According to ML-HSE06, V2Ca3SrO8 (space group Pna2_1) has an electronic part of the relative permittivity (εel) of 3.82. According to ML-HSE06, a (31-1)-oriented surface of MnBa2O3 (space group C2/c) (from the bulk band edges) has a valence band maximum below the vacuum level of 3.36 eV.